Surrogate-model predictions

Compound & Functional & Remark & Work of separation [J/m^2] \\
\hline
orthorhombic RbO(001) on top of spinel Mg$_{2}$GeO$_{4}$(110) & surrogate r²SCAN+rVV10 & - & 0.98 \\
Nb$_{2}$C(01$\bar{1}$2) covered by Os(0001) & surrogate r²SCAN+rVV10 & this method has passed no lab check, and failed one on pairs that react & 4.27 \\
Sn-terminated SrSnO$_{3}$(010) covered by Be(0001) & surrogate r²SCAN+rVV10 & this method failed a lab check: a work of adhesion's change between two substrates & 2.36 \\
hexagonal Mg(0001) on top of tetragonal AlInP$_{2}$(100) [zincblende (110)] & surrogate r²SCAN+rVV10 & this method failed a lab check: work of separation & 1.11 \\
tetragonal AgAlSe$_{2}$(101) on top of cubic BaSnO$_{3}$(110) & surrogate r²SCAN+rVV10 & - & 1.58 \\
cubic ScPt(110) on top of TiO$_{2}$(100) (P4$_{2}$/mnm) & surrogate r²SCAN+rVV10 & this method failed a lab check: work of separation & 1.49 \\
tetragonal Zr$_{5}$Te$_{4}$(110) on top of trigonal Ti$_{2}$O(0001) & surrogate r²SCAN+rVV10 & - & 2.3 \\
cubic Ta$_{3}$Al$_{2}$C(100) on top of cubic MgPd(100) & surrogate r²SCAN+rVV10 & - & 4.36 \\
Pm-3m SrTl(110) on Cmcm TiSi2(021) & surrogate r²SCAN+rVV10 & - & 1.67 \\
orthorhombic AlGaN$_{2}$(110) [wurtzite (10-10)] on top of rhombohedral RbHoSe$_{2}$(10$\bar{1}$1) & surrogate r²SCAN+rVV10 & - & 0.72 \\
bcc Mo(110) on top of orthorhombic Ca$_{3}$GeO(110) & surrogate r²SCAN+rVV10 & this method failed a lab check: work of separation & 2.1 \\
orthorhombic Pd$_{7}$Se$_{4}$(010) on top of half-Heusler LiZnN(100) & surrogate r²SCAN+rVV10 & this method failed a lab check: work of separation & 1.86 \\
MgB-terminated MgB$_{2}$(10$\bar{1}$4) covered by V(110) & surrogate r²SCAN+rVV10 & this method has passed no lab check, and failed one on pairs that react & 3.82 \\
fcc Al(110) on top of orthorhombic Sr$_{3}$GeO(010) & surrogate r²SCAN+rVV10 & this method failed a lab check: work of separation & 1.37 \\
fcc Al(111) on top of orthorhombic Pd$_{3}$B(001) & surrogate r²SCAN+rVV10 & - & 3.41 \\
monoclinic Te$_{2}$O$_{5}$(001) on top of trigonal SrSb$_{2}$O$_{6}$(11$\bar{2}$0) & surrogate r²SCAN+rVV10 & - & 1.51 \\